Machine-learning estimates, not calculations

ML-r2SCAN+rVV10 gives β′-TaRu(110)/tetragonal AgAlS2(110) (remark: this method failed a lab check: work of separation) a work of separation W_sep of 2.06 J/m².

ML-r2SCAN+rVV10 gives Cmcm ZrSi(010) on P-31c Ti3O(0001) a work of separation W_sep of 4.33 J/m².

ML-r2SCAN+rVV10 gives C15 ZrW2(100)/scheelite-type SrZnF4(001) (remark: this method failed a lab check: work of separation) a work of separation W_sep of 1.9 J/m².

ML-r2SCAN+rVV10 predicts that Fm-3m Au(111) on Fm-3m InTe(100) has a work of separation W_sep of 1.18 J/m².

ML-r2SCAN+rVV10 predicts that cubic ZrN(100)/tetragonal Hf2Si(001) has a work of separation W_sep of 3.35 J/m².

ML-r2SCAN+rVV10 predicts that cubic TaIr3(111)/cubic Ca(100) has a work of separation W_sep of 2.62 J/m².

ML-r2SCAN+rVV10 predicts that P-3m1 TiSe2(0001) on R-3m Bi4Se3(0001) has a work of separation W_sep of 0.38 J/m².

ML-r2SCAN+rVV10 predicts that cubic BAs(111)A/trigonal Ac2O3(0001) has a work of separation W_sep of 1.59 J/m².

ML-r2SCAN+rVV10 predicts that Pm-3m TbHg(111) on P-6m2 GaSe(0001) (remark: this method failed a lab check: work of separation) has a work of separation W_sep of 1.28 J/m².

ML-r2SCAN+rVV10 gives cubic RhSi(100)/hexagonal Mg(10-10) a work of separation W_sep of 2.05 J/m².

ML-r2SCAN+rVV10 gives cubic LaP(100)/PbFCl-type LaSF(001) a work of separation W_sep of 0.5 J/m².

ML-r2SCAN+rVV10 gives tetragonal CuAlS2(110)/cubic ErAuSn(110) a work of separation W_sep of 1.32 J/m².

ML-r2SCAN+rVV10 gives fcc Pd(100)/monoclinic Bi2O3(010) (remark: this method failed a lab check: work of separation) a work of separation W_sep of 0.99 J/m².

ML-r2SCAN+rVV10 gives tetragonal TeO2(110)/hexagonal PrBr3(10-10) a work of separation W_sep of 0.23 J/m².

ML-r2SCAN+rVV10 predicts that monoclinic TaAs2(10-1)/monoclinic Lu2SiO5(20-1) (remark: this method failed a lab check: work of separation) has a work of separation W_sep of 0.93 J/m².

ML-r2SCAN+rVV10 gives I-42m Cu2CdSnS4(001) on Cmc21 K2Se3(010) a work of separation W_sep of 0.54 J/m².

ML-r2SCAN+rVV10 gives P42/mnm CrO2(110) on Cmcm CaSO4(100) (remark: this method failed a lab check: work of separation) a work of separation W_sep of 1 J/m².

ML-r2SCAN+rVV10 gives monoclinic ZrSe3(001)/perovskite YScO3(100) a work of separation W_sep of 0.48 J/m².

ML-r2SCAN+rVV10 gives HfO2(001) (baddeleyite type) with an Y(0001) overlayer (remark: this method failed a lab check: a work of adhesion's change between two substrates) a work of separation W_sep of 2.34 J/m².

ML-r2SCAN+rVV10 gives P3121 BiPO4(0001) on Fm-3m PbF2(111) a work of separation W_sep of 0.77 J/m².

ML-r2SCAN+rVV10 gives hexagonal Sc5Ge3(10-10)/rhombohedral Ni3C(10-14) a work of separation W_sep of 4.16 J/m².

ML-r2SCAN+rVV10 predicts that Ta-ended TaN(10−12) (tungsten carbide type) with a RuAl(110) overlayer (remark: this method has passed no lab check, and failed one on pairs that react) has a work of separation W_sep of 4.17 J/m².

ML-r2SCAN+rVV10 gives monoclinic ZrS3(001)/rhombohedral CsICl2(11-20) a work of separation W_sep of 0.21 J/m².

ML-r2SCAN+rVV10 gives antiperovskite K3AuO(110)/trigonal MgI2(0001) a work of separation W_sep of 0.19 J/m².

ML-r2SCAN+rVV10 predicts that cubic YIr2(100)/hexagonal GaN(11-20) (remark: this method failed a lab check: work of separation) has a work of separation W_sep of 2.58 J/m².

ML-r2SCAN+rVV10 predicts that P42/mnm IrO2(110) on Fm-3m Rb2SnCl6(100) (remark: this method failed a lab check: work of separation) has a work of separation W_sep of 0.61 J/m².

ML-r2SCAN+rVV10 predicts that cubic BaNbO3(111)/hexagonal Pd2Si(11-21) has a work of separation W_sep of 3.06 J/m².

ML-r2SCAN+rVV10 gives orthorhombic W2C(111)/trigonal Sm2O2S(01-11) (remark: this method failed a lab check: work of separation) a work of separation W_sep of 1.96 J/m².

ML-r2SCAN+rVV10 predicts that β′-NbRu(111)/β-ZrMo2O8(20-1) (remark: this method failed a lab check: work of separation) has a work of separation W_sep of 2.77 J/m².

ML-r2SCAN+rVV10 gives Pm-3n W(110) on Cmcm InI(010) (remark: this method failed a lab check: work of separation) a work of separation W_sep of 1.95 J/m².

ML-r2SCAN+rVV10 gives Fm-3m TiN(100) on Fm-3m PaN(111) a work of separation W_sep of 2.83 J/m².

ML-r2SCAN+rVV10 gives hexagonal WC(10-10)/orthorhombic Y3Ge5(001) a work of separation W_sep of 2.93 J/m².